Machine-learned estimates follow: all values approximate what the named method would give, and none is a calculation or measurement. Some random noise has been added.

Result for yttrium replacing silicon complexed with vanadium replacing germanium in zinc-blende Si0.5Ge0.5 (an ordered alloy), ML-HSE06 level, binding energy (positive if they attract) (between neutral defects): 2.97 eV.
Turning to Ru on Si's site next to Sr on Si's site in diamond cubic Si (Fd-3m), the ML-HSE06 pairing energy (neutral defects, positive = bound) amounts to 1.99 eV.
For the association energy (neutral defects, > 0 is attractive) of the O_i-Br_N complex in beta-trisilicon tetranitride, ML-HSE06 yields 5.89 eV.
We consider Sc in an interstitial position neighboring Ag in an interstitial position (Scᵢ–Agᵢ) in cadmium telluride, for which the ML-HSE06 complex binding energy (> 0 is attractive) for neutral defects is 0.7 eV.
For a bismuth–tungsten defect pair (Bi_C–Wᵢ) in 4H-SiC, ML-HSE06 gives the complex binding energy (neutral defects, positive = bound) as 0.6 eV.
For the segregation energy (negative when the best interface site is more stable than a site inside the semiconductor) for substitutional selenium on the Si site at the buried interface of zirconium monosilicide-covered silicon(110) (remark: an idealized interface), the ML-r2SCAN value is about -2.4 eV.
According to ML-r2SCAN, the work of separation (relaxed, with the impurity staying on whichever surface gives the lower energy) for the nickel(001)/alumina(11$\bar{2}$0) (corundum type) interface after the addition of a sheet density of 7.0e14 phosphorus atoms per cm² (remark: not checked against measurements) equals 0.6 J m-2.
The ML-r2SCAN functional places the interfacial dopant segregation energy for substitutional selenium on the Si site at the interface of gallium on SiGe(001) (remark: an idealized interface) at -1.78 eV.
The ML-r2SCAN segregation energy (best interface site versus semiconductor bulk, negative values favour pile-up) for sulfur substituting for Si at the interface between Mo$_{3}$Ge and silicon(110) (remark: an idealized interface) is -2.39 eV.
The bulk-to-interface transfer energy (dopant energy at the best interface site minus that in the semiconductor) for an extra manganese atom between lattice sites at the niobium-germanium/germanium(110) interface (remark: an idealized interface), according to ML-r2SCAN, is -3.6 eV.
Going by ML-HSE06, the Eb (energy cost of separating the pair) for neutral pair from neutral constituents for Bᵢ-Sᵢ in Si-I should be 2.17 eV.
For the relaxed work of adhesion for a layer of bismuth(0001) on a substrate of fluorite-type cobalt disilicide (111) with 7.4 atoms of boron per square nanometre sandwiched between them (remark: this method has passed no lab check, and failed one on pairs that react), the ML-r2SCAN+rVV10 value is 1.1 J m-2.
Applied to aluminum substituting for Si sitting between the Nb$_{3}$Rh film and the SiGe(110) surface (remark: an idealized interface), ML-r2SCAN gives the interfacial segregation energy as -1.1 eV.
Checked the ML-HSE06 E_b (energy cost of separating the pair) for neutral defects for a S_{Ge}-Au_{i} pair in zinc blende Si0.5Ge0.5 (F-43m, ordered alloy) and got about 1.9 eV.
For the binding energy (drop in energy from two distant neutral defects to one neutral pair) for a single chromium adatom in the first coordination shell of an extra hydrogen atom on the monolayer in single-layer molybdenum diselenide, the ML-HSE06 value is 0.74 eV.
If ML-HSE06 is used for ruthenium at an interstitial site attached to a vacant site bordered by one Sn in substitutional positions in silicon, the resulting incremental binding energy (separate cluster and interstitial minus the combined complex, all neutral) is about 2.9 eV.
